Estimates, from a fitted model

# ML-estimated static dielectric constant; ML-estimated band gap [eV]; ML-estimated electronic permittivity; ML-estimated Debye temperature θ_D [kelvin]
Pnma Sr2SiS4: 11, 3.85, 4.53, 275
YTaRuO6: 22, 1.04, 5.7, 440
CsP2Br11: 5.8, 2.81, 4.13, 118
La2MgSiO6: 21, 5.69, 4.11, 510
Sr2GdNbO6: 32, 3.98, 4.39, 427
ErTiNbO6: 26, 3.64, 4.88, 481
CaGePbO5: 17, 2.97, 3.94, 368
SrCoSb2O5: 12, 2.44, 4.11, 286
Sr2B10O17: 8, 10.20, 2.91, 887
Ca4ScAl3O10: 12, 6.33, 3.10, 601
I41/a AgDyMoSO8: 11, 3.19, 3.88, 302
BaNaO4P: 10, 7.06, 2.77, 385
Cm Ba4GdBi3O10: 26, 3.09, 4.62, 251
Ba2ZnTeO6: 16, 3.66, 3.90, 382
NaMg0.9Zn0.1PO4: 7.3, 7.34, 2.48, 613
NdSc0.9Al0.1O3: 24, 5.65, 4.38, 523